At the ML-DFT-r2SCAN level, hexagonal LaIr$_{2}$(10-12) (P6/mmm) shows a specific surface energy of 1.66 J m⁻².